A fitted model's guesses for possibly hypothetical materials.

Crystal	Space group	Theory	Hole mass [m_e]
Na6CaBr8	Fm-3m	ML-r2SCAN+rVV10	2.85